Estimated by a model fitted to DFT

ML-r2SCAN+rVV10 predicts that Cmme Pb2OClF(010) on P63/mmc Al5C3N(0001) has a W_sep of 0.32 J/m².
ML-r2SCAN+rVV10 predicts that Fe4N(110) on YScO3(100) (remark: this method failed a lab check: work of separation) has a W_sep of 2.07 J/m².
ML-r2SCAN+rVV10 predicts that PaN(100) on TiN(100) has a W_sep of 1.97 J/m².
ML-r2SCAN+rVV10 gives Pt3Te4(0001) on Zr3Al3C5(0001) a W_sep of 1.47 J/m².
ML-r2SCAN+rVV10 gives Ga(001) on LaNbO4(010) (remark: this method failed a lab check: work of separation) a W_sep of 0.48 J/m².
ML-r2SCAN+rVV10 predicts that HfN(100) on ThTe(100) has a W_sep of 2.43 J/m².
ML-r2SCAN+rVV10 gives Cmcm ScGe(111) on Pm-3m RuAl(110) a W_sep of 3.14 J/m².
ML-r2SCAN+rVV10 gives Mg(10-11) on VB(010) a W_sep of 3.23 J/m².